| Crystal | Symmetry | Method | Remark | Result |
|---|---|---|---|---|
| tetragonal Be<sub>6</sub>V<sub>5</sub>GaCu<sub>6</sub>Si<sub>2</sub> | P4/m | ML-r2SCAN meta-GGA | - | plasma frequency ω<sub>p</sub> 2.63 eV |
| Li6Zr6HCl18 | P1 | ML-r2SCAN meta-GGA | - | effective mass of electrons 21.9 m0 |
| Sn(OH)Br | P4/nbm | ML-HSE06 with spin-orbit coupling where it matters, over all directions | - | effective mass of electrons 0.36 m0 |
| Pt2AgAu3 | C2221 | ML-r2SCAN meta-GGA | - | bulk elastic modulus 177 GPa |
| monoclinic AgCdAlTe<sub>3</sub> | Cc | ML-r2SCAN and HSE06 | - | high-frequency dielectric constant 7.24 |
| SrHgSi2O6 | C2/c | ML-r2SCAN meta-GGA | - | estimated band gap 2.92 eV |
| bilayer V2SbSe2 | - | ML-r2SCAN+rVV10 | this method failed a lab check | W<sub>sep</sub> 0.391 J/m2 |
| Cs2AgLuCl6 | P3 | ML-r2SCAN+rVV10 | - | shear modulus of elasticity 9.1 GPa |
| MoN/3C-SiC (110) | - | ML-r2SCAN with HSE06 band edges | this method failed a lab check | Schottky barrier Φ<sub>n</sub> 0.40 eV |
| Mg<sub>2</sub>Au/SiGe (001) | - | ML-r2SCAN meta-GGA | - | γ<sub>int</sub> 0.74 J/m2 |
| orthorhombic PbPd<sub>5</sub>In<sub>2</sub> | Immm | ML-r2SCAN meta-GGA | - | bulk elastic modulus 124 GPa |
| amorphous Si46Y40Al14 oxynitride with 9% N | - | ML-HSE06 hybrid DFT | a learned potential made the glass | estimated electronic gap counting tail states 4.98 eV |